Estimates for ideal, clean interfaces

Within ML-estimated r²SCAN+rVV10, Fm-3m LaH2(110) on Fm-3m Al(110) is found to have a work of separation W_sep of 1.44 J m-2.

orthorhombic SrV₂O₆(100) with a cubic ZrO₂(111) overlayer was studied in ML-estimated r²SCAN+rVV10, where its work of separation W_sep equals 0.5 J m-2.

Within ML-estimated r²SCAN+rVV10, cubic InP(110) with a cubic ScPt(111) overlayer (remark: this method failed a lab check: work of separation) is found to have a work of separation W_sep of 1.93 J m-2.

cubic ScSe(100) with a hexagonal MgB₂(0001) overlayer was studied in ML-estimated r²SCAN+rVV10, where its work of separation W_sep equals 3.07 J m-2.